Estimates for ideal, clean interfaces

Calculations on Pm-3m YPd3(111) on P-6m2 WC(11-20) with ML-estimated r2SCAN+rVV10 yield an ideal work of separation (W$_{sep}$) of 4.02 J/m².
Calculations on LaSe(100) on Au(100) with ML-estimated r2SCAN+rVV10 yield an ideal work of separation (W$_{sep}$) of 1.97 J/m².
With ML-estimated r2SCAN+rVV10, we obtain for Hf$_{5}$Si$_{3}$(10$\bar{1}$0) on TlI(001) (remark: this method failed a lab check: work of separation) an ideal work of separation (W$_{sep}$) of 1.4 J/m².
Calculations on Pm-3m PdCu3(110) on Fm-3m Na2S(110) with ML-estimated r2SCAN+rVV10 (remark: this method failed a lab check: work of separation) yield an ideal work of separation (W$_{sep}$) of 1.2 J/m².
With ML-estimated r2SCAN+rVV10, we obtain for SrMg(111) on Er$_{2}$O$_{2}$Se(0001) (remark: this method failed a lab check: work of separation) an ideal work of separation (W$_{sep}$) of 1.28 J/m².
Calculations on Im-3m Li(110) on P63mc ZnS(10-10) [4H polytype] with ML-estimated r2SCAN+rVV10 (remark: this method failed a lab check: work of separation) yield an ideal work of separation (W$_{sep}$) of 1.33 J/m².
Calculations on C2 Ni5Ge3(100) on P42/mnm RuO2(100) with ML-estimated r2SCAN+rVV10 yield an ideal work of separation (W$_{sep}$) of 2.39 J/m².
With ML-estimated r2SCAN+rVV10, we obtain for Pa-3 MgTe2(100) on Cmcm CaSO4(010) an ideal work of separation (W$_{sep}$) of 0.46 J/m².
With ML-estimated r2SCAN+rVV10, we obtain for TaN(11$\bar{2}$0) (P$\bar{6}$2m) on fcc Co(111) an ideal work of separation (W$_{sep}$) of 2.97 J/m².
Calculations on Pm-3n Nb3Sn(100) on R-3m Sb(0001) with ML-estimated r2SCAN+rVV10 yield an ideal work of separation (W$_{sep}$) of 2.1 J/m².
With ML-estimated r2SCAN+rVV10, we obtain for LaMg(100) on V$_{6}$Si$_{5}$(010) an ideal work of separation (W$_{sep}$) of 2.74 J/m².
With ML-estimated r2SCAN+rVV10, we obtain for Cu(111) on orthorhombic BaTiO$_{3}$(100) (remark: this method failed a lab check: work of separation) an ideal work of separation (W$_{sep}$) of 1.16 J/m².
With ML-estimated r2SCAN+rVV10, we obtain for TiAl(001) on CaPtF$_{6}$(01$\bar{1}$2) (remark: this method failed a lab check: work of separation) an ideal work of separation (W$_{sep}$) of 5.82 J/m².
Calculations on LiGa(110) on ScSi(001) with ML-estimated r2SCAN+rVV10 yield an ideal work of separation (W$_{sep}$) of 1.57 J/m².
Calculations on Zr$_{2}$Ni(211) on NaCl(100) with ML-estimated r2SCAN+rVV10 (remark: this method failed a lab check: work of separation) yield an ideal work of separation (W$_{sep}$) of 0.57 J/m².
Calculations on V(110) on LuVO$_{4}$(110) with ML-estimated r2SCAN+rVV10 (remark: this method failed a lab check: work of separation) yield an ideal work of separation (W$_{sep}$) of 2.6 J/m².
Calculations on BaNbO$_{3}$(100) on Nb$_{2}$Se$_{9}$(001) with ML-estimated r2SCAN+rVV10 (remark: this method failed a lab check: work of separation) yield an ideal work of separation (W$_{sep}$) of 1.16 J/m².
With ML-estimated r2SCAN+rVV10, we obtain for PtSb(10$\bar{1}$0) on Ta$_{2}$GaC(0001) an ideal work of separation (W$_{sep}$) of 3.22 J/m².
With ML-estimated r2SCAN+rVV10, we obtain for TiW(100) [bcc (100)] on YCu$_{5}$(10$\bar{1}$0) an ideal work of separation (W$_{sep}$) of 3.4 J/m².
With ML-estimated r2SCAN+rVV10, we obtain for TiN(001)/MgB-terminated MgB$_{2}$(10$\bar{1}$4) (remark: this method has passed no lab check, and failed one on pairs that react) a separation work of 1.56 J/m².
Calculations on Ni(111) on Ag$_{2}$O(100) with ML-estimated r2SCAN+rVV10 (remark: this method failed a lab check: work of separation) yield an ideal work of separation (W$_{sep}$) of 3.3 J/m².
With ML-estimated r2SCAN+rVV10, we obtain for P4/mbm Mo3B2(110) on Fm-3m PbSe(110) (remark: this method failed a lab check: work of separation) an ideal work of separation (W$_{sep}$) of 2.24 J/m².
With ML-estimated r2SCAN+rVV10, we obtain for Ni(100) on a LiCoO2(0001) substrate (remark: this method failed a lab check: work of separation) an ideal work of separation (W$_{sep}$) of 1.01 J/m².
With ML-estimated r2SCAN+rVV10, we obtain for TiN(001)/TiAl-terminated Ti$_{3}$AlC(111) (remark: this method has passed no lab check, and failed one on pairs that react) a separation work of 2.69 J/m².
With ML-estimated r2SCAN+rVV10, we obtain for CaGeN$_{2}$(100) on K$_{2}$SO$_{4}$(001) an ideal work of separation (W$_{sep}$) of 0.75 J/m².
Calculations on CuSe$_{2}$(001) on Hf(10$\bar{1}$0) with ML-estimated r2SCAN+rVV10 yield an ideal work of separation (W$_{sep}$) of 3.91 J/m².
With ML-estimated r2SCAN+rVV10, we obtain for Ta(110)/Mo$_{5}$Si$_{3}$(101) (remark: this method has passed no lab check, and failed one on pairs that react) a separation work of 4.76 J/m².
With ML-estimated r2SCAN+rVV10, we obtain for MgV$_{2}$O$_{6}$(001) on tetragonal GeO$_{2}$(101) an ideal work of separation (W$_{sep}$) of 1.52 J/m².
With ML-estimated r2SCAN+rVV10, we obtain for FePd(101) on Nb$_{3}$B$_{2}$(111) an ideal work of separation (W$_{sep}$) of 4.21 J/m².
With ML-estimated r2SCAN+rVV10, we obtain for SrPd$_{5}$(11$\bar{2}$1) on CaTi$_{2}$O$_{4}$(010) an ideal work of separation (W$_{sep}$) of 2.46 J/m².
Calculations on P6/mmm NbAu2(10-10) on C2/m As2Te3(001) with ML-estimated r2SCAN+rVV10 (remark: this method failed a lab check: work of separation) yield an ideal work of separation (W$_{sep}$) of 2.86 J/m².
With ML-estimated r2SCAN+rVV10, we obtain for Cr$_{3}$C$_{2}$(101) on SrS(100) (remark: this method failed a lab check: work of separation) an ideal work of separation (W$_{sep}$) of 1.67 J/m².